ML estimates for possibly hypothetical materials (not calculations).

## SrSiO3 in Pm-3m, Rb on Sr's site
an ML model of the study of a defect (r2SCAN, against HSE06's band edges, with one trapped carrier's self-interaction removed) results
remark: further charges may be stable
E$_f$(defect) at E$_F$ = (E$_V$ + E$_C$)/2 for the most favorable chemical potentials: 2.23 eV

## MgCd$_2$ZnSe$_4$ in I-4, Ga substituting for Mg
an ML model of the study of a defect (r2SCAN+rVV10, against HSE06's band edges) results
remark: further charges may be stable
E$_f$(defect) at E$_F$ = (E$_V$ + E$_C$)/2 for the most favorable chemical potentials: -0.39 eV

## Y2MgSe4 in Fd-3m, Br on Se's site, in the growth that favours it most
ML-r2SCAN+rVV10 with HSE06 band edges results
remark: further charges may be stable
defect formation energy E^f for a mid-gap Fermi level: -0.52 eV

## Cu$_2$InAlO$_4$ in P-3m1, Cu vacancy defect, under the most favorable growth conditions for the defect
ML-r2SCAN with HSE06 band edges results
remark: further charges may be stable
defect formation energy E^f for a mid-gap Fermi level: 0.69 eV